Neural-network predictions:

According to ML-r2SCAN, a neutral N vacancy defect in Ba2Mg2Zn2B3As4N3 (P-1, No. 2) (μ_N at the N-rich limit) has a formation energy of 6.84 eV.

At the ML-PBEsol level, a neutral N vacancy defect in HfW23N48 (C222, No. 21) (μ_N at the N-rich limit) shows a formation energy of 1.09 eV.

According to ML-r2SCAN, a neutral Gd vacancy defect in Gd3Pd6Sb5 (Pmmn, No. 59) (μ_Gd at the Gd-rich limit) has a formation energy of 3.48 eV.

According to ML-r2SCAN, a neutral Pt vacancy defect in Sc5Pt4Hg (R-3m, No. 166) (μ_Pt at the Pt-rich limit) has a formation energy of 2.12 eV.